MnPuF6(110) slab (space group Fm-3m)
functional: ML-r²SCAN+U
surface energy: 0.46 J/m2

TbHSe(11-20) slab (space group P-6m2)
functional: ML-DFT-r2SCAN
surface energy: 1.13 J/m2